Surrogate-model predictions

{"formula": "wurtzite beryllium monoxide", "case": "hafnium hopping between interstitial positions, 1+ charge state", "xc": "ML-estimated DFT-r2SCAN", "migration barrier [eV]": 1.56}
{"formula": "ordered zincblende Si0.5Ge0.5", "case": "vanadium hopping between interstitial positions, 3+ charge state", "xc": "ML-estimated DFT-HSE06", "migration barrier [eV]": 1.39}
{"formula": "rutile tin(IV) oxide", "case": "nitrogen hopping between interstitial positions, 5+ charge state", "xc": "ML-estimated DFT-HSE06", "migration barrier [eV]": 1.11}
{"formula": "zincblende gallium monoarsenide", "case": "hafnium hopping between interstitial positions, 1+ charge state", "xc": "surrogate DFT-r2SCAN", "migration barrier [eV]": 1.97}
{"formula": "zincblende cadmium(II) telluride", "case": "molybdenum hopping between interstitial positions, 1+ charge state", "xc": "ML-DFT-r2SCAN", "migration barrier [eV]": 0.7}
{"formula": "zircon-type hafnium(IV) silicate", "case": "niobium hopping between interstitial positions, 5+ charge state", "xc": "estimated DFT-HSE06", "migration barrier [eV]": 1.22}
{"formula": "diamond-cubic elemental silicon", "case": "diffusion of the W_Si-V_Si complex, 1+ charge state", "xc": "surrogate DFT-r2SCAN", "migration barrier [eV]": 2}
{"formula": "bixbyite scandium sesquioxide", "case": "nitrogen hopping between interstitial positions, 1+ charge state", "xc": "estimated DFT-r2SCAN", "migration barrier [eV]": 1.51}
{"formula": "diamond-cubic carbon", "case": "cobalt hopping between interstitial positions, 3+ charge state", "xc": "ML-DFT-r2SCAN", "migration barrier [eV]": 1.82}
{"formula": "SiC", "sg": "P63mc", "case": "Cu migration by the vacancy mechanism, 4H, on Si's site, paired with a vacancy of Si, charge +2", "xc": "ML-predicted DFT-r2SCAN", "migration barrier [eV]": 4.08}
{"formula": "zincblende zinc monoselenide", "case": "tungsten hopping between interstitial positions, 1+ charge state", "xc": "ML-DFT-HSE06", "migration barrier [eV]": 0.97}
{"formula": "θ-aluminum(III) oxide", "case": "chromium hopping between interstitial positions, 2+ charge state", "xc": "estimated DFT-HSE06", "migration barrier [eV]": 0.79}
{"formula": "zincblende boron monoarsenide", "case": "diffusion of the Y_B-V_B complex, 3+ charge state", "xc": "ML-predicted DFT-r2SCAN", "migration barrier [eV]": 3.79}
{"formula": "polar orthorhombic hafnium(IV) oxide", "case": "cobalt hopping between interstitial positions, 2+ charge state", "xc": "surrogate DFT-r2SCAN", "migration barrier [eV]": 2.63}
{"formula": "anatase titanium(IV) oxide", "case": "nickel hopping between interstitial positions, 1+ charge state", "xc": "ML-DFT-r2SCAN", "migration barrier [eV]": 0.76}
{"formula": "bixbyite yttrium sesquioxide", "case": "iodine hopping between interstitial positions, 1- charge state", "xc": "ML-estimated DFT-r2SCAN", "migration barrier [eV]": 1.35}